At the ML-DFT (r2SCAN) level, the Ba5 Nb4 O15 (10-10) surface (P-3m1) (from the bulk band edges) shows an ionization potential of 5.6 eV.
According to ML-r²SCAN+rVV10, the In2 Mg1 Se4 (010) surface (P-1) (from the bulk band edges) has an ionization potential of 6.1 eV.
According to ML-DFT (r2SCAN), the Cd3 O6 Sb2 (211) surface (Pbam) (from the bulk band edges) has an ionization potential of 5.9 eV.
At the ML-hybrid DFT (HSE06) level, the O20 Pd1 Ti9 (100) surface (I-4) (from the bulk band edges) shows an ionization potential of 8.3 eV.
According to ML-DFT (r2SCAN), the Cs2 K1 O6 Os1 (010) surface (Pmn21) (from the bulk band edges) has an ionization potential of 3.7 eV.
According to ML-DFT (r2SCAN), the (001) surface of Ca2Bi2O5 (P21/m) (from the bulk band edges) has an ionization potential of 5.0 eV.
According to ML-hybrid DFT (HSE06), the ordered In0.5Ga0.5BO3 (21-31) surface (R-3) (from the bulk band edges) has an ionization potential of 8.9 eV.
According to ML-hybrid DFT (HSE06), the Ba3 Fe2 O5 Te1 (113) surface (P4/mmm) (from the bulk band edges) has an ionization potential of 3.7 eV.
According to ML-r²SCAN+rVV10, the (130) surface of BaYAgSe2S (Cmcm) (from the bulk band edges) has an ionization potential of 4.4 eV.
According to ML-DFT (r2SCAN), the O7 Sn1 Zr3 (012) surface (P21/m) (from the bulk band edges) has an ionization potential of 5.7 eV.
At the ML-r²SCAN+rVV10 level, the (11-21) surface of ScSnBi3Se8S6 (P-62m) (from the bulk band edges) shows an ionization potential of 5.6 eV.
According to ML-hybrid DFT (HSE06), the (2-1-13) surface of VSi(BO3)2 (R-3) (from the bulk band edges) has an ionization potential of 6.0 eV.
According to ML-DFT (r2SCAN), the Ba3 Ca1 Cr2 Hg1 Mn2 O16 (1-12) surface (P1) (from the bulk band edges) has an ionization potential of 6.1 eV.
At the ML-DFT (r2SCAN) level, the Gd1 Ge1 In2 Mg2 O8 (140) surface (P-1) (from the bulk band edges) shows an ionization potential of 4.7 eV.
At the ML-DFT (r2SCAN) level, the Ge2 O1 Se1 (10-1) surface (P21/m) (from the bulk band edges) shows an ionization potential of 4.9 eV.
According to ML-r²SCAN+U, the C5H8O3S2 (100) surface (P21/c) (from the bulk band edges) has an ionization potential of 5.3 eV.
According to ML-hybrid DFT (HSE06), the Cl1 Er1 O4 Sb2 (001) surface (P4/mmm) (from the bulk band edges) (remark: 4f levels left out) has an ionization potential of 6.9 eV.
According to ML-hybrid DFT (HSE06), the C10H16O4S2 (100) surface (Fdd2) (from the bulk band edges) has an ionization potential of 6.3 eV.
At the ML-DFT (r2SCAN) level, a (101)-oriented surface of pekovite (SrSi2B2O8) (from the bulk band edges) shows an ionization potential of 7.0 eV.
According to ML-hybrid DFT (HSE06), the (110) surface of CsAu2Cl3 (Cmcm) (from the bulk band edges) has an ionization potential of 6.1 eV.
According to ML-hybrid DFT (HSE06), the C10H16O4 (010) surface (P-1) (from the bulk band edges) has an ionization potential of 6.6 eV.
At the ML-hybrid DFT (HSE06) level, the Na1 O6 V3 (10-2) surface (P-1) (from the bulk band edges) shows an ionization potential of 5.7 eV.
At the ML-hybrid DFT (HSE06) level, the H2 O4 Si1 Zn1 (010) surface (P2/c) (from the bulk band edges) shows an ionization potential of 8.2 eV.
At the ML-hybrid DFT (HSE06) level, the Ba2 O6 Sr1 W1 (101) surface (I4/m) (from the bulk band edges) shows an ionization potential of 3.8 eV.
According to ML-hybrid DFT (HSE06), the Cu3 O8 V2 (-112) surface (P-1) (from the bulk band edges) has an ionization potential of 8.0 eV.
At the ML-DFT (r2SCAN) level, the (0001) surface of Ba3(AsO4)2 (R-3m) (from the bulk band edges) shows an ionization potential of 4.9 eV.
According to ML-hybrid DFT (HSE06), the Cs1 La5 O8 (100) surface (P21/c) (from the bulk band edges) has an ionization potential of 4.3 eV.
At the ML-hybrid DFT (HSE06) level, the C15H10Br2O (10-1) surface (P-1) (from the bulk band edges) shows an ionization potential of 5.8 eV.
According to ML-DFT (r2SCAN), the C1 K1 N1 (100) surface (C2) (from the bulk band edges) has an ionization potential of 5.5 eV.
At the ML-hybrid DFT (HSE06) level, the Ag2 Cu1 P1 S4 (310) surface (I-4) (from the bulk band edges) shows an ionization potential of 6.3 eV.
According to ML-DFT (r2SCAN), the Ga3 Mg3 N5 (101) surface (P-1) (from the bulk band edges) has an ionization potential of 4.4 eV.
At the ML-hybrid DFT (HSE06) level, the Ge4 O18 Si5 (310) surface (C2) (from the bulk band edges) shows an ionization potential of 9.4 eV.